Properties predicted by machine learning for materials that may not exist (not simulated directly)

Calculations on rhombohedral Ag4Rh3 in R-3m with ML-r²SCAN yield an estimated band gap Eg of 0.00 eV.
Calculations on a Sb interstitial defect in orthorhombic Mo3O12Sc2 with an ML model of the study of a defect (r2SCAN, against HSE06's band edges) (remark: further charges may be stable) yield a defect formation energy (DFE) with EF at the center of the band gap, under defect-favoring growth conditions of 1.64 eV.